Estimates, from a fitted model

In what follows, the ML-estimated formation enthalpy of MgHgIr2 is taken as -0.03 eV/at..
In what follows, the ML-estimated formation enthalpy of Gd3Tl11 is taken as -0.33 eV/at..